Surrogate-model predictions

When the lithium–vacancy complex (LiY–VY) in C-type Y$_2$O$_3$ is calculated with ML-predicted HSE, the complex binding energy ($\mathrm{Li_{Y}}^{-}$ + $\mathrm{v_{Y}}^{0}$ → ($\mathrm{Li_{Y}}$-$\mathrm{v_{Y}}$)$^{-}$, positive if bound) is 1.49 eV. When the silver–fluorine complex (AgGa–FP) in GaP is calculated with ML-estimated HSE (remark: shallow levels aren't counted), the (+/0) CTL above the VBM is 0.13 eV. When the indium–indium complex (InSn–InSn) in tetragonal rutile SnO$_2$ is calculated with surrogate HSE (remark: shallow levels aren't counted), the (−/2−) CTL above the VBM is 1.26 eV. We ran ML-HSE on the calcium–sodium complex (CaZn–NaZn) in ZnO (remark: shallow levels aren't counted) and found that its acceptor ionization energy (0/−) is 0.15 eV. When Se on C's site next to vanadium (V, which isn't a vacancy) on C's site in C (Fd-3m) is calculated with estimated HSE, the complex binding energy (neutral pair from neutral constituents, positive if bound) is 2.14 eV. We ran ML-estimated HSE on O on Al's site next to Sr on Al's site in α-Al2O3 (R-3c) (remark: shallow levels aren't counted) and found that its (+/0) CTL above the VBM is 1.45 eV. We ran estimated r²SCAN on Au migration by the interstitial mechanism in AlAs (F-43m) (zinc-blende, charge +1) and found that its migration barrier is 0.44 eV. When $\mathrm{O_{i}}$ diffusion in hexagonal Si$_3$N$_4$ (P6$_3$/m, No. 176) (β-phase, 2+ charge state) is calculated with ML-HSE, the migration barrier is 1.45 eV. We ran surrogate HSE on Al on In's site next to Ge on Zn's site in InGaZnO4 (P2/m) (an ordered alloy) and found that its complex binding energy ($\mathrm{Al_{In}}^{0}$ + $\mathrm{Ge_{Zn}}^{2+}$ → ($\mathrm{Al_{In}}$-$\mathrm{Ge_{Zn}}$)$^{2+}$, positive if bound) is 0.01 eV. We ran surrogate HSE on the aluminum–chlorine complex (AlLa–ClO) in hexagonal La$_2$O$_3$ (P$\bar{3}$m1, No. 164) (remark: shallow levels aren't counted) and found that its donor ionization energy (+/0) is 0.46 eV. We ran estimated HSE on Ba on Si's site next to a vacancy of Si in 4H-SiC (P63mc) and found that its complex binding energy ($\mathrm{Ba_{Si}}^{-}$ + $\mathrm{v_{Si}}^{-}$ → ($\mathrm{Ba_{Si}}$-$\mathrm{v_{Si}}$)$^{2-}$, positive if bound) is 2.08 eV. We ran surrogate HSE on the iodine–nickel complex ($\mathrm{I_{N}}$–$\mathrm{Ni_{i}}$) in h-BN and found that its complex binding energy (n-type limit, E$_F$ = E$_c$, positive if bound) is 2.39 eV. We ran ML-predicted HSE on As on O's site next to As on Si's site in α-quartz SiO2 (P3221) (remark: shallow levels aren't counted) and found that its (2+/+) CTL above the VBM is 1.43 eV. When interstitial Cl next to interstitial N in cubic Sc2O3 (Ia-3) is calculated with ML-HSE (remark: shallow levels aren't counted), the acceptor ionization energy (0/−) is 3.59 eV. When the fluorine–nitrogen complex (FO–NO) in wurtzite BeO is calculated with surrogate HSE (remark: shallow levels aren't counted), the (+/0) CTL above the VBM is 1.97 eV. When Mo on In's site next to P on Ga's site in CuAu-I ordered InGaAs2 (P-4m2) (an ordered alloy) is calculated with ML-estimated HSE, the complex binding energy ($\mathrm{Mo_{In}}^{+}$ + $\mathrm{P_{Ga}}^{2+}$ → ($\mathrm{Mo_{In}}$-$\mathrm{P_{Ga}}$)$^{3+}$, positive if bound) is -0.51 eV. We ran estimated HSE on C on P's site next to Si on P's site in zinc-blende InP (F-43m) and found that its complex binding energy ($\mathrm{C_{P}}^{-}$ + $\mathrm{Si_{P}}^{-}$ + 4 h⁺ → ($\mathrm{C_{P}}$-$\mathrm{Si_{P}}$)$^{2+}$, positive if bound) is 1.5 eV. We ran ML-HSE on Au migration by the interstitial mechanism in LaAlO3 (R-3c) (rhombohedral, charge +1) and found that its migration barrier is 1.15 eV. When the aluminum–nitrogen complex ($\mathrm{Al_{Hf}}$–$\mathrm{N_{i}}$) in monoclinic HfO$_2$ (P2$_1$/c, No. 14) is calculated with surrogate HSE (remark: shallow levels aren't counted), the (2+/+) CTL above the VBM is 1.72 eV. When Zn migration by the interstitial mechanism in Cu2O (Pn-3m) (cuprite, charge +2) is calculated with ML-predicted HSE, the migration barrier is 0.33 eV. When Pd migration by the vacancy mechanism in Pt (Fm-3m) (fcc, on Pt's site, paired with a vacancy of Pt) is calculated with estimated r²SCAN, the migration barrier is 1.45 eV. When the palladium–cobalt complex ($\mathrm{Pd_{Si}}$–$\mathrm{Co_{i}}$) in Si is calculated with surrogate HSE, the complex binding energy (neutral pair from neutral constituents, positive if bound) is 1.2 eV. When In migration by the interstitial mechanism in CaF2 (Fm-3m) (fluorite-type, charge +1) is calculated with ML-r²SCAN, the migration barrier is 1.2 eV. We ran ML-predicted HSE on interstitial O next to interstitial vanadium (V, which isn't a vacancy) in beta-Ga2O3 (C2/m) and found that its complex binding energy (n-type limit, E$_F$ = E$_c$, positive if bound) is 1.46 eV. When the lanthanum–tellurium complex (LaAl–TeN) in AlN is calculated with estimated HSE, the complex binding energy ($\mathrm{La_{Al}}^{+}$ + $\mathrm{Te_{N}}^{2+}$ → ($\mathrm{La_{Al}}$-$\mathrm{Te_{N}}$)$^{3+}$, positive if bound) is 0.89 eV. When $\mathrm{Cr_{i}}$ diffusion in monoclinic ZrO$_2$ (P2$_1$/c, No. 14) (monoclinic, neutral charge state) is calculated with ML-estimated r²SCAN, the migration barrier is 2.39 eV. When I on Si's site next to La on Si's site in zinc-blende SiGe (F-43m) (an ordered alloy) is calculated with ML-estimated HSE, the complex binding energy ($\mathrm{I_{Si}}^{0}$ + $\mathrm{La_{Si}}^{-}$ → ($\mathrm{I_{Si}}$-$\mathrm{La_{Si}}$)$^{-}$, positive if bound) is 0.31 eV. We ran ML-estimated HSE on the chlorine–potassium complex ($\mathrm{Cl_{O}}$–$\mathrm{K_{i}}$) in anatase TiO$_2$ (I4$_1$/amd, No. 141) and found that its complex binding energy ($\mathrm{Cl_{O}}^{3+}$ + $\mathrm{K_{i}}^{+}$ → ($\mathrm{Cl_{O}}$-$\mathrm{K_{i}}$)$^{4+}$, positive if bound) is -0.23 eV. When the potassium–silicon complex (KGe–SiGe) in argutite (GeO$_2$) is calculated with estimated HSE, the complex binding energy ($\mathrm{K_{Ge}}^{+}$ + $\mathrm{Si_{Ge}}^{0}$ → ($\mathrm{K_{Ge}}$-$\mathrm{Si_{Ge}}$)$^{+}$, positive if bound) is 0.65 eV. When the nitrogen–iron complex ($\mathrm{N_{O}}$–$\mathrm{Fe_{i}}$) in zircon-type HfSiO$_4$ is calculated with surrogate HSE, the complex binding energy ($\mathrm{N_{O}}^{0}$ + $\mathrm{Fe_{i}}^{3+}$ → ($\mathrm{N_{O}}$-$\mathrm{Fe_{i}}$)$^{3+}$, positive if bound) is 1.54 eV. We ran ML-HSE on the iron–sulfur complex (FeZr–SO) in monoclinic ordered Hf$_{0.5}$Zr$_{0.5}$O$_2$ (Pc, No. 7) (atomically ordered alloy) and found that its complex binding energy (neutral pair from neutral constituents, positive if bound) is 1.82 eV. We ran estimated r²SCAN on $\mathrm{Be_{i}}$ diffusion in orthorhombic YF$_3$ (Pnma, No. 62) (orthorhombic, 2+ charge state) and found that its migration barrier is 0.86 eV.